These calculated values have been blurred a little, so none is exact.

Entry for N on O's site next to Ta on Hf's site in HfO2 (Pca21) (remark: some electrons of N_O–Ta_Hf(-3) may be the host's own; some electrons of N_O–Ta_Hf(-4) may be the host's own): approximate DFT-HSE06 transition level above valence band (-3/-4) = about 5.66 eV.
Using approximate DFT-r2SCAN, we find that the transition level above valence band (+1/-1) for F on O's site next to interstitial O in HfO2 (Pca21) (remark: the host may rearrange around F_O–O_i(+1); F_O–O_i(-1) has rearranged away from the named sites) is about 1.8 eV.
Density functional theory with approximate DFT-HSE06 puts the transition level above valence band (0/-1) for Ga on Si's site next to Hf on Si's site in α-quartz SiO2 (P3221) (remark: Ga_Si–Hf_Si(0) has rearranged away from the named sites; Ga_Si–Hf_Si(-1) is lower with its parts further apart) at about 1.6 eV.
Turning to N on O's site next to Sn on Ga's site in InGaZnO4 (P2/m, an ordered alloy) (remark: the host may rearrange around N_O–Sn_Ga(+3)), the approximate DFT-HSE06 transition level above valence band (+3/+1) amounts to 0.27 eV.
Next is a native O interstitial in hexagonal La2O3 (P-3m1), where approximate DFT-HSE06 puts the transition level above valence band (0/-2) at 2.25 eV.
Q: What is the approximate PBE0 transition level above valence band (0/-1) for C replacing O in monoclinic Ga2O3? A: 5.0 eV.
This section concerns Al on Zr's site next to Mg on Zr's site in monoclinic ZrO2 (P21/c) (remark: the host may rearrange around Al_Zr–Mg_Zr(+1); the host may rearrange around Al_Zr–Mg_Zr(0)), whose transition level above valence band (+1/0) in approximate DFT-r2SCAN is about 0.1 eV.
According to approximate DFT-HSE06, the transition level above valence band (+6/+4) for N on O's site next to Ta on Hf's site in HfZrO4 (Pc, an ordered alloy) (remark: the host may rearrange around N_O–Ta_Hf(+6); N_O–Ta_Hf(+6) may not be converged) equals 1.45 eV.
For the H–N complex (H_i–N_O) in monoclinic ZrO2, the transition level above valence band (+2/0) at the approximate DFT-HSE06 level of theory is 1.82 eV.
In the case of the vacancy in C (Fd-3m), the transition level above valence band (+1/0) from approximate DFT-r2SCAN is about 0.28 eV.
The approximate PBE0 functional places the transition level above valence band (+1/0) for Ga on In's site next to interstitial O in bixbyite In2O3 (Ia-3) at 1.17 eV.
At the approximate PBE0 level, the transition level above valence band (-2/-3) for Zr on La's site next to a vacancy of O in hexagonal La2O3 (P-3m1) is 5.4 eV.
Next is a native N interstitial in wurtzite AlN (P63mc), where approximate DFT-HSE06 puts the transition level above valence band (+3/+2) at about 0.29 eV.
Based on approximate DFT-r2SCAN, the transition level above valence band (-1/-2) for the Mg–C complex (Mg_B–C_N) in zinc-blende BN is estimated at about 3.92 eV.
Modelling the O–As complex (O_C–As_Si) in 4H-SiC with approximate DFT-HSE06, one finds that the transition level above valence band (+3/+2) is -0.3 eV.
For the N–Mg complex (N_O–Mg_In) in cubic In2O3 (remark: at or just beyond a band edge in HSE06), we find the approximate DFT-r2SCAN transition level above valence band (-1/-2) to be 1.31 eV.
For reference, the approximate DFT-r2SCAN transition level above valence band (+1/-1) for N on C's site next to O on C's site in 4H-SiC (P63mc) is 2.7 eV.
